These calculated values have been blurred a little, so none is exact

approximate HSE06 hybrid DFT run on θ-alumina, Al vacancy (remark: the host may rearrange around v_Al(+1)) finished: transition level ε(+/0) measured from the VBM = 0.77 eV